Surrogate-model predictions

cubic LuPd(100) on a cubic Cu3Au(110) substrate by ML-predicted r2SCAN+rVV10 => work of separation 3.5 J/m²
tetragonal Cu2ZnSnS4(001) on a cubic YN(100) substrate by ML-predicted r2SCAN+rVV10 => work of separation 1.25 J/m²
tetragonal CoF2(100) on a tetragonal ZnF2(110) substrate by ML-predicted r2SCAN+rVV10 => work of separation 0.85 J/m²
C2/m Ni3Sn4(001) on I4/m Ba2CaWO6(110) by ML-predicted r2SCAN+rVV10 (remark: this method failed a lab check: work of separation) => work of separation 0.91 J/m²
orthorhombic ZrSi2(021) on a hexagonal YGa2(0001) substrate by ML-predicted r2SCAN+rVV10 => work of separation 2.67 J/m²
cubic Cu(100) on a cubic MgCu2(100) substrate by ML-predicted r2SCAN+rVV10 => work of separation 3.27 J/m²
P-6m2 WC(10-10) on Fddd TiGe2(111) by ML-predicted r2SCAN+rVV10 => work of separation 2.58 J/m²
rhombohedral RbTmO2(0001) on an orthorhombic Pb3O4(110) substrate by ML-predicted r2SCAN+rVV10 => work of separation 0.65 J/m²
hexagonal Pd2Ge(10-10) on a hexagonal Hf5Si3(10-11) substrate by ML-predicted r2SCAN+rVV10 => work of separation 3.74 J/m²
hexagonal Hf5Ge3(10-10) on a cubic CoAl(110) substrate by ML-predicted r2SCAN+rVV10 => work of separation 4.06 J/m²
cubic Au(110) on a tetragonal TaO2(100) substrate by ML-predicted r2SCAN+rVV10 => work of separation 0.93 J/m²
monoclinic Ga2O3(100) on a cubic ZnRh2O4(100) substrate by ML-predicted r2SCAN+rVV10 => work of separation 1.37 J/m²